These calculated values have been blurred a little, so none is exact

cubic Y2O3 (Ia-3), Ge on Y's site next to Si on Y's site by approximate HSE06 => binding energy (positive if they attract) (Ge_Y(+1) + Si_Y(+2) → Ge_Y–Si_Y(+3)) 0.62 eV
4H-silicon carbide (P63mc), interstitial hydrogen atom complexed with a substitutional phosphorus impurity at the silicon site by approximate HSE06 => binding energy (positive if they attract) (P_Si(+1) + H_i(-1) → P_Si–H_i(0)) 0.59 eV
2H-molybdenum disulfide (P63/mmc), interstitial hydrogen atom complexed with a substitutional niobium impurity at the molybdenum site by approximate HSE06 => binding energy (positive if they attract) (between neutral defects) 1.7 eV
ZnO (zinc oxide), substitutional fluorine impurity at the oxygen site complexed with a substitutional aluminum impurity at the zinc site by approximate HSE06 => binding energy (positive if they attract) (between neutral defects) -0.93 eV
Si (silicon), antimony at a substitutional site complexed with gold at a substitutional site by approximate HSE06 => binding energy (positive if they attract) (Au_Si(-1) + Sb_Si(+1) → Au_Si–Sb_Si(0)) 0.85 eV
monoclinic gallium oxide, substitutional magnesium impurity at the gallium site complexed with a substitutional fluorine impurity at the oxygen site by approximate HSE06 => binding energy (positive if they attract) (F_O(+1) + Mg_Ga(0) → F_O–Mg_Ga(+1)) 0.43 eV
monoclinic ZrO2 (P21/c), C on O's site next to Ca on Zr's site by approximate HSE06 (remark: C_O(+6) may not be converged) => binding energy (positive if they attract) (C_O(+6) + Ca_Zr(-2) → C_O–Ca_Zr(+4)) 3.38 eV
α-Al2O3 (R-3c), La on Al's site next to interstitial H by approximate HSE06 => binding energy (positive if they attract) (Fermi level at mid-gap) 0.69 eV
HfO2 (hafnium oxide) (Pca21), substitutional strontium impurity at the hafnium site complexed with a substitutional magnesium impurity at the hafnium site by approximate HSE06 => binding energy (positive if they attract) (Fermi level at mid-gap) -0.63 eV
AlN (aluminum nitride), vacant nitrogen site complexed with a substitutional oxygen impurity at the nitrogen site by approximate HSE06 => binding energy (positive if they attract) (O_N(+1) + v_N(-1) → O_N–v_N(0)) 0.61 eV
quartz (silica) (P3221), substitutional zirconium impurity at the silicon site complexed with a substitutional arsenic impurity at the silicon site by approximate HSE06 (remark: the host may rearrange around As_Si–Zr_Si(-1)) => binding energy (positive if they attract) (As_Si(-1) + Zr_Si(0) → As_Si–Zr_Si(-1)) 1.38 eV
β-silicon nitride, substitutional titanium impurity at the silicon site complexed with a substitutional aluminum impurity at the silicon site by approximate HSE06 => binding energy (positive if they attract) (Al_Si(-1) + Ti_Si(-1) → Al_Si–Ti_Si(-2)) -0.9 eV
GaN (gallium nitride), substitutional iron impurity at the gallium site complexed with a substitutional carbon impurity at the gallium site by approximate HSE06 => binding energy (positive if they attract) (C_Ga(+1) + Fe_Ga(0) → C_Ga–Fe_Ga(+1)) -0.46 eV
ordered Hf0.5Zr0.5O2 (Pc), substitutional scandium impurity at the hafnium site complexed with a substitutional lanthanum impurity at the hafnium site, chemically ordered alloy by approximate HSE06 (remark: the host may rearrange around La_Hf–Sc_Hf(0)) => binding energy (positive if they attract) (between neutral defects) 1.37 eV
CuAu-I ordered In0.5Ga0.5As (P-4m2), vacant arsenic site complexed with a substitutional beryllium impurity at the gallium site, chemically ordered alloy by approximate HSE06 => binding energy (positive if they attract) (Fermi level at mid-gap) 0.72 eV
hexagonal La2O3 (P-3m1), vacancy of O next to interstitial H by approximate HSE06 (remark: the atom fills the vacancy) => binding energy (positive if they attract) (Fermi level at mid-gap) 0.42 eV